Estimated by a model fitted to DFT

At the ML-predicted r2SCAN level, interstitial potassium (K_i) diffusion in indium phosphide InP [F-43m] (zinc-blende, 1+ charge state) shows a migration barrier of 1.16 eV.